monolayer antimonene on TiC(100) | ML-r²SCAN+rVV10 with HSE06 band edges (remark: this method failed a lab check) | electron barrier: 0.86 eV
Sn0.8Tm0.2S1.9/4H-SiC stack | ML-r²SCAN with hybrid band edges (remark: a learned potential made the glass; this method failed a lab check; 4f levels left out) | electron barrier: -0.39 eV
TiCuAu4 (space group Pmmm) | ML-r2SCAN | bulk modulus: 154 GPa
Sc5Zr9N13 (space group P4/mmm, no. 123) | ML-r2SCAN | energy of formation: -2.01 eV per atom
Au4Mg4Ba5 (space group I4_1/a, no. 88) | ML-r2SCAN | shear modulus: 10.3 GPa
In2Mn (space group I4/mcm, no. 140), Mn vacancy diffusion, path: the easiest | ML-r²SCAN on a learned potential's paths | migration barrier: 0.91 eV
Y3Ta5Sn (space group P-31c), (0001) surface | an ML model of the study of adsorption in HSE06 (starting from r²SCAN's structures) | adsorption energy of O by HSE06: -2.82 eV
Mo4YbRb5O16 (space group I-4, no. 82) | ML-HSE06 | predicted band gap: 4.56 eV